Machine-learning estimates, not calculations

Formula & Space group & Case & Functional & Remark & Result \\
\hline
4H-SiC & P6_3mc & N_{Si}-B_{C} associate & ML-estimated DFT-HSE06 & - & binding energy of the complex (neutral defects, positive if bound) 3.42 eV \\
ZrO2 & P2_1/c & C_{i} migration, monoclinic, charge state +2 & ML-predicted DFT-r2SCAN & - & migration barrier 1.41 eV \\
ferroelectric orthorhombic HfO2 & - & V_{Hf}-W_{Hf} associate & ML-DFT-HSE06 & shallow levels aren't counted & (4−/5−) level relative to the valence band maximum 5.43 eV \\